formula & symmetry & functional & remark & result \\
\hline
MgMn16Ge9O4 & R-3m & ML-r²SCAN & - & modulus of the electron spin polarization P(EF) 1.4 % \\
a-SiBZnLaOx (Si:B:Zn:La = 48:28:17:7) & - & ML-r²SCAN with HSE06's shift & a learned potential made the glass; this method failed a lab check & optical constant n at 633 nm 1.573 \\